Surrogate-model predictions

Calculations on the F_i–Li_Hf complex in monoclinic HfO2 (P2_1/c) with estimated HSE yield a binding energy of the complex for Li_Hf^-1 + F_i^0 ⇌ (Li_Hf–F_i)^-1 (energy released on pairing) of 1.65 eV. Calculations on F on C's site next to Ta on Si's site in 4H-SiC (P63mc) with surrogate HSE yield a binding energy of the complex for EF at the VBM (energy released on pairing) of -0.73 eV.